Estimates for ideal, clean interfaces

According to ML-r2SCAN+rVV10, P63/mmc Ti2GaN(0001) on Pnma Cr3C(010) has a work of separation (WoS) of 5.9 J/m².
At the ML-r2SCAN+rVV10 level, V2MoO8(010) on BaCu2Se2(100) shows a work of separation (WoS) of 1.3 J/m².
According to ML-r2SCAN+rVV10, P41212 SiO2(101) on Pnnm CaBr2(110) has a work of separation (WoS) of 1.7 J/m².
At the ML-r2SCAN+rVV10 level, PtSi(011) on Pb(100) shows a work of separation (WoS) of 1.3 J/m².